Machine-learning estimates, not calculations

Q: What does ML-estimated HSE06 give for a substitutional scandium impurity at the hafnium site paired with a substitutional phosphorus impurity at the hafnium site in monoclinic HfO2 (P21/c, no. 14)?
A: The pairing energy (positive means attraction) for (P_Hf-Sc_Hf) (q = 0) formed from P_Hf (q = +1) + Sc_Hf (q = -1) is 0.44 eV.

Task: estimate the ML-predicted HSE06 result for a carbon interstitial defect paired with a substitutional magnesium impurity at the aluminum site in theta-Al2O3.
Answer: pairing energy (positive means attraction) for (Mg_Al-C_i) (q = +1) formed from Mg_Al (q = -1) + C_i (q = +2) 1.52 eV